Rough figures, taken from calculations and perturbed at random.

For the a-Ta0.9Sr0.1O2.35–GaAs interface (remark: a learned potential made the glass; this method failed its lab check), the approximate r2SCAN with hybrid band edges valence band offset ΔEv (positive if lower in the insulator) is 3.57 eV.
For a C_O-H_i pair in o-HfO2 (Pca21, no. 29) (remark: C_O–H_i(+5) may not be converged), the approximate HSE metastable charge-state transition level (5+/4+) under the CBM is about 2.88 eV.
Within approximate r²SCAN, the relative energy of the most stable configuration found at 4.47 Å separation (q = 0, closest pair set to zero) for a Ge_Y-N_O pair in cubic Y2O3 comes to about 1.18 eV.
The approximate HSE06+SOC number for the conduction band offset ΔEc (positive if lower in the first layer) of a Cd0.125Mg0.875S0.9375Se0.0625/Al0.1875Ga0.8125As0.75P0.25 heterostructure, strained to GaAs (110) (remark: this method failed a lab check: barrier for electrons) is -0.10 eV.
Within approximate HSE, the E_bind (> 0 is attractive) for Be_Ga^{-} + V_As^{3+} → (Be_Ga-V_As)^{2+} for Be on Ga's site next to a vacancy of As in zinc-blende GaAs (F-43m) (remark: v_As can rearrange into a lower defect) comes to about 1.11 eV.
What does approximate HSE give for the E_seg (relative to bulk GaN) of a substitutional Al impurity (Ga or In site) at the In0.25Ga0.75N/GaN(0001) interface (2.85 x 10^14 cm^-2)? -0.06 eV.
